Machine-learning estimates for possibly hypothetical materials

ML-r2SCAN meta-GGA gives the hafnium aluminum iron antimonide HfAlFe5Sb3 in #164 an estimated band gap of 0.00 eV. ML-r²SCAN with HSE06's shift predicts that amorphous Hf75Al22La3 oxide (remark: a learned potential made the glass; this method failed a lab check) has an estimated Tauc gap of 5.59 eV. ML-r²SCAN+rVV10 gives Pm-3m SrTiO3(100) on Fm-3m SnTe(100) (remark: this method failed a lab check) a work of separation of 0.57 J/m². ML-r²SCAN+rVV10 predicts that the (102) surface of Tl3SnSb3Pd2Se10 in P21/m (from the bulk band edges) has an ionization energy of 5.01 eV. ML-r2SCAN meta-GGA gives Zn2I3Br3 in #5 an energy of formation of -0.67 eV/atom. ML-r2SCAN meta-GGA predicts that NbIr2Zn intermetallic in #139 has a bulk modulus of 264 GPa. ML-r2SCAN meta-GGA gives crystalline Ir3NbN4 on amorphous ZrO2 with 4.5 O/nm² between them (remark: a learned potential made the glass; this method failed a lab check) an effective work function of 4.89 eV. ML-r2SCAN meta-GGA gives La3Mg3Zn11Fe13 intermetallic in #36 an energy of formation of -0.04 eV/atom.